Estimates, from a fitted model

The ML-estimated effective mass of electrons of Si0.85P0.15C takes the value 0.39 m₀.